# Surrogate-model predictions for materials that may not exist (not calculations)

Calculations on an a-Hf0.8Ti0.2O1.71N0.19 gate dielectric on Ge with ML-r2SCAN with hybrid band edges (remark: a learned potential made the glass; this method failed a lab check) yield an electron injection barrier of 1.86 eV. Calculations on an a-Sr0.6B0.4O0.73N0.31 gate dielectric on Ge with ML-r2SCAN with hybrid band edges (remark: a learned potential made the glass; this method failed a lab check) yield an electron injection barrier of 2.03 eV. With ML-r2SCAN with hybrid band edges, we obtain for an a-Tb0.8Y0.2O1.5 gate dielectric on 4H-SiC (remark: a learned potential made the glass; this method failed a lab check; 4f levels left out) an electron injection barrier of -0.26 eV. Calculations on an a-Ta0.9La0.1O1.75N0.44 gate dielectric on Si with ML-r2SCAN with hybrid band edges (remark: a learned potential made the glass; this method failed a lab check) yield an electron injection barrier of 0.45 eV. With ML-r2SCAN with hybrid band edges, we obtain for amorphous Al0.6Si0.4N1.13 on Ge (remark: a learned potential made the glass; this method failed a lab check) an electron injection barrier of 2.03 eV. Calculations on an a-Zr0.9Mg0.1O1.9 gate dielectric on InAs with ML-r2SCAN with hybrid band edges (remark: a learned potential made the glass; this method failed a lab check) yield an electron injection barrier of 2.95 eV. With ML-r2SCAN with hybrid band edges, we obtain for an a-Ga0.6Y0.4O0.91N0.39 gate dielectric on 1L MoS2 (remark: a learned potential made the glass; this method failed a lab check) an electron injection barrier of 1.72 eV. Calculations on an a-Mg2Nd2O5 gate dielectric on GaN with ML-r2SCAN with hybrid band edges (remark: a learned potential made the glass; this method failed a lab check; 4f levels left out) yield an electron injection barrier of 1.28 eV. With ML-r2SCAN with hybrid band edges, we obtain for an a-Al0.6Ta0.4O1.63N0.18 gate dielectric on GaN (remark: a learned potential made the glass; this method failed a lab check) an electron injection barrier of 1.73 eV. Calculations on amorphous Al0.7P0.3O1.8 on monolayer WSe2 with ML-r2SCAN with hybrid band edges (remark: a learned potential made the glass; this method failed a lab check) yield an electron injection barrier of 1.73 eV. Calculations on an a-Pr0.7Al0.3O1.5 gate dielectric on GaN with ML-r2SCAN with hybrid band edges (remark: a learned potential made the glass; this method failed a lab check; 4f levels left out) yield an electron injection barrier of 1.78 eV. Calculations on an a-Be0.7Al0.3O1.15 gate dielectric on 4H-SiC with ML-r2SCAN with hybrid band edges (remark: a learned potential made the glass; this method failed a lab check) yield an electron injection barrier of 1.65 eV. Calculations on an a-Ga0.7Zr0.3O1.65 gate dielectric on GaN with ML-r2SCAN with hybrid band edges (remark: a learned potential made the glass; this method failed a lab check) yield an electron injection barrier of 0.91 eV. With ML-r2SCAN with hybrid band edges, we obtain for an a-Sr0.6Nb0.4B1.4 gate dielectric on GaN (remark: a learned potential made the glass; this method failed a lab check) an electron injection barrier of 0.89 eV. With ML-r2SCAN with hybrid band edges, we obtain for an a-Al0.6La0.4O1.5 gate dielectric on 4H-SiC (remark: a learned potential made the glass; this method failed a lab check) an electron injection barrier of 0.92 eV. With ML-r2SCAN with hybrid band edges, we obtain for an a-Ta0.9Ga0.1O2.4 gate dielectric on GaN (remark: a learned potential made the glass; this method failed a lab check) an electron injection barrier of 1.31 eV.